compound, symmetry, case, method, remark, result
CdGeP₂, #122, P-on-Ge antisite defect (PGe), ML-r²SCAN+rVV10 with HSE06 band edges, further charges may be stable, (0/+1) donor level above the valence band 1.55 eV
Al₄GaRu, #141, -, ML-DFT-r2SCAN, -, formation energy per atom -0.35 eV atom⁻¹
FrSbCl₄(010) slab, #12, -, ML-r²SCAN+rVV10, -, valence band maximum below the vacuum level 6.48 eV
amorphous As46Se8S27Te19, -, -, an ML model of a learned potential, -, mass per unit volume 4.14 g cm⁻³
HfTa2Co9, R-3m, -, ML-DFT-r2SCAN, -, orientation-averaged linear expansion coefficient α(300 K) 9.4 10⁻⁶/K
Ca9Ga6Te3Pb2O30, P21, -, ML-DFT-r2SCAN, without LO-TO splitting, top zone-centre optical mode 781 cm^-1
AuRu(AsO4)2, P-1, -, ML-DFT-r2SCAN, -, me* 4.0 m_0
a-Se₅₇Si₃₆Te₇, -, -, ML-r²SCAN+D3, a learned potential made the glass, per-atom formation energy -0.32 eV atom⁻¹
monolayer MoSi₂N₄/NiSi₂(111) interface, -, -, ML-r²SCAN+rVV10 with HSE06 band edges, this method failed a lab check, Schottky barrier to the conduction band 0.83 eV
Ag₂Th₃₅Hf₃N₃₈, #99, -, "ML-r²SCAN, quasi-harmonic to first order", -, αV/3 at room temperature (r2SCAN) 6.7 10⁻⁶/K
MgCoAu4, Cmcm, -, ML-DFT-r2SCAN, -, shear modulus 33.0 GPa
Nd₃O₂Cr₃, #139, -, ML-GW (G0W0 from r²SCAN), 4f levels left out, predicted band gap Eg 0.28 eV
PbHfO3/Ba0.5Ca0.5Zr0.25Hf0.75O3 on PbZrO3(001), -, -, an ML model of a dielectric-dependent hybrid + SOC, this method failed a lab check, valence band discontinuity ΔEv (positive if higher in PbHfO₃) 1.19 eV
Al₀.₅Ga₀.₅P/Al₀.₂₅Ga₀.₇₅As₀.₄₃₇₅P₀.₅₆₂₅ heterojunction on AlP(001), -, -, ML-HSE06 + SOC, this method failed a lab check, conduction band discontinuity ΔEc (positive if higher in Al₀.₂₅Ga₀.₇₅As₀.₄₃₇₅P₀.₅₆₂₅) 0.19 eV
Co₂MnSi₂, #139, -, ML-DFT-r2SCAN, without LO-TO splitting, top zone-centre optical mode 456 cm^-1
Cu₃CoCaF₁₄, #15, -, ML-r²SCAN+U and HSE06, -, ion-clamped dielectric constant 3.15